Properties predicted by machine learning for real and hypothetical materials.

When ScAc2N3 (C2/c) is calculated with ML-HSEsol, the static dielectric constant is 34.8. We ran ML-r²SCAN on La5Si3 on top of AlGaAs2 (001) and found that its interface energy is -1.32 J/m². We ran ML-r²SCAN+rVV10 on In2MgSb2Te (Cmc21) and found that its mean lattice thermal conductivity with one isotope of each element at 300 K by the Boltzmann equation in r2SCAN is 5.3 W/(m K). When Na3Cs2Br5 (C2/m) is calculated with ML-HSE, the predicted band gap is 5.27 eV. When the silver tantalate/strontium stannate heterojunction grown on SrTiO3(001) is calculated with an ML model of a dielectric-dependent hybrid with spin–orbit coupling (remark: this method failed a lab check), the hole barrier from the first layer into the second is 1.30 eV. We ran an ML model of a dielectric-dependent hybrid with spin–orbit coupling on the β-AlGaO3/β-Al0.5In0.5GaO3 heterojunction grown on β-In0.25Ga1.75O3(−201) (remark: this method failed a lab check) and found that its hole barrier from the first layer into the second is -0.45 eV. We ran ML-r²SCAN on PrP2Ge2 (I4/mmm) and found that its resistivity at 300 K is 28.5 μΩ cm. When a film of largely disordered AlMg on amorphous alumina is calculated with ML-r²SCAN (remark: a learned potential made the glass; this method failed a lab check), the effective work function is 3.38 eV.